According to ML-r2SCAN+rVV10 with HSE06 band edges, hexagonal Si3N4(10-10) deposited on Ag2ZnSiS4(010) has a VBO (film relative to the substrate) of -0.78 eV.
At the ML-r2SCAN+rVV10 with HSE06 band edges level, Pca21 ZrO2(110) on P42/mnm SnO2(110), fit 3 shows a VBO (film relative to the substrate) of 0.16 eV.
At the ML-r2SCAN+rVV10 with HSE06 band edges level, Fm-3m LiBr(100) on Pnma LaYO3(110) shows a VBO (film relative to the substrate) of -0.36 eV.
At the ML-r2SCAN+rVV10 with HSE06 band edges level, Lu2O3(110) deposited on La2SiO5(010) shows a VBO (film relative to the substrate) of 0.43 eV.
According to ML-r2SCAN+rVV10 with HSE06 band edges, R-3c GaF3(01-12) on C2/c BiVO4(010) has a VBO (film relative to the substrate) of -3.13 eV.
According to ML-r2SCAN+rVV10 with HSE06 band edges, BaCO3(100) deposited on BaO2(001) has a VBO (film relative to the substrate) of -1.14 eV.
According to ML-r2SCAN+rVV10 with HSE06 band edges, R-3m BaGeF6(10-10) on Fm-3m SrS(100) has a VBO (film relative to the substrate) of -5.47 eV.
At the ML-r2SCAN+rVV10 with HSE06 band edges level, CuBS2(103) deposited on hexagonal MoTe2(0001) shows a VBO (film relative to the substrate) of -0.51 eV.
According to ML-r2SCAN+rVV10 with HSE06 band edges, Si(110) deposited on ZnO(0001)B, lattice match 2 has a VBO (film relative to the substrate) of 2.05 eV.
According to ML-r2SCAN+rVV10 with HSE06 band edges, La2SiO5(010) deposited on trigonal SiO2(10-10) has a VBO (film relative to the substrate) of 1.73 eV.
According to ML-r2SCAN+rVV10 with HSE06 band edges, NaCl(100) deposited on LaBO3(100), lattice match 2 has a VBO (film relative to the substrate) of -0.59 eV.
At the ML-r2SCAN+rVV10 with HSE06 band edges level, TeO2(110) deposited on TlInS2(0001) shows a VBO (film relative to the substrate) of -1.88 eV.